{"compound": "MgTiTe2 (100)", "space_group": "I41/amd, No. 141", "method": "ML-r²SCAN", "ionization energy [eV]": 4.00}
{"compound": "Cu3Ni", "space_group": "I4/mmm, No. 139", "method": "ML-r²SCAN", "unscreened plasma frequency [eV]": 6.29}